Learned estimates of DFT results for real and hypothetical materials (not calculations):

* Tl(0001)/WO₃(1̄01): ML-r2SCAN+rVV10 with HSE06 band edges n-type barrier height 0.07 eV